Estimates for ideal, clean interfaces

ML-estimated r2SCAN+rVV10 run on dicobalt silicide (100) on Zr2Se(110) finished: work of separation (WoS) = 4.5 J m-2
ML-estimated r2SCAN+rVV10 run on Fm-3m Al(100) on Pmc21 AlInN2(100) [wurtzite (11-20)] (remark: this method failed a lab check: work of separation) finished: work of separation (WoS) = 2.46 J m-2
ML-estimated r2SCAN+rVV10 run on platinum silicide (011) on dysprosium(10-10) finished: work of separation (WoS) = 3.72 J m-2
ML-estimated r2SCAN+rVV10 run on zirconium monogermanide (001) on strontium yttrium oxide (100) (remark: this method failed a lab check: work of separation) finished: work of separation (WoS) = 1.11 J m-2
ML-estimated r2SCAN+rVV10 run on VIr3(110) on TiW(110) [bcc (110)] finished: work of separation (WoS) = 5.77 J m-2
ML-estimated r2SCAN+rVV10 run on P63/mmc NiSb(10-11) on P42/nmc Nb4O5(100) finished: work of separation (WoS) = 3 J m-2
ML-estimated r2SCAN+rVV10 run on Hf5Te4(110) on copper vanadium selenide (110) (remark: this method failed a lab check: work of separation) finished: work of separation (WoS) = 1 J m-2
ML-estimated r2SCAN+rVV10 run on Co2FeSi(110) on strontium hafnate (001) (remark: this method failed a lab check: work of separation) finished: work of separation (WoS) = 1.92 J m-2
ML-estimated r2SCAN+rVV10 run on iron platinum (101) on silicon(100) (remark: this method failed a lab check: work of separation) finished: work of separation (WoS) = 3.1 J m-2
ML-estimated r2SCAN+rVV10 run on Ba3SnO(110) on boron subphosphide (10-11) (remark: this method failed a lab check: work of separation) finished: work of separation (WoS) = 1.53 J m-2
ML-estimated r2SCAN+rVV10 run on mercury polonide (110) on FeAl3Si2(001) finished: work of separation (WoS) = 1.93 J m-2
ML-estimated r2SCAN+rVV10 run on Fm-3m HoS(100) on Fd-3m La2Sn2O7(100) (remark: this method failed a lab check: work of separation) finished: work of separation (WoS) = 1.91 J m-2
ML-estimated r2SCAN+rVV10 run on aluminum(111) bonded to barium fluoride (111) (remark: this method failed a lab check: a work of adhesion's change between two substrates) finished: interfacial cleavage energy = 0.51 J m-2
ML-estimated r2SCAN+rVV10 run on YMg(110) on nickel monosilicide (001) finished: work of separation (WoS) = 2.99 J m-2
ML-estimated r2SCAN+rVV10 run on ruthenium dioxide (110) on CuPN2(101) (remark: this method failed a lab check: work of separation) finished: work of separation (WoS) = 1.22 J m-2
ML-estimated r2SCAN+rVV10 run on dihafnium silicide (101) on indium(101) finished: work of separation (WoS) = 2.32 J m-2
ML-estimated r2SCAN+rVV10 run on vanadium aluminum carbide (0001) on tungsten ditelluride (001) finished: work of separation (WoS) = 1.86 J m-2
ML-estimated r2SCAN+rVV10 run on niobium tetratelluride (110) on Ti2InN(10-10) finished: work of separation (WoS) = 0.98 J m-2
ML-estimated r2SCAN+rVV10 run on Pt5Se4(001) on lanthanum dihydride (110) finished: work of separation (WoS) = 1.77 J m-2
ML-estimated r2SCAN+rVV10 run on cobalt aluminide (110) on gold(I) iodide (001) (remark: this method failed a lab check: work of separation) finished: work of separation (WoS) = 0.67 J m-2
ML-estimated r2SCAN+rVV10 run on copper(110) on Gd2BiO2(001) finished: work of separation (WoS) = 2.35 J m-2
ML-estimated r2SCAN+rVV10 run on silver(111) on lanthanum bismuthide (100) finished: work of separation (WoS) = 1.26 J m-2
ML-estimated r2SCAN+rVV10 run on P63/mmc Ti2AlN(0001) on P6/mmm NbB2(10-11) finished: work of separation (WoS) = 4.64 J m-2
ML-estimated r2SCAN+rVV10 run on vanadium(110) bonded to B-ended vanadium diboride (0001) (remark: this method has passed no lab check, and failed one on pairs that react) finished: interfacial cleavage energy = 6.68 J m-2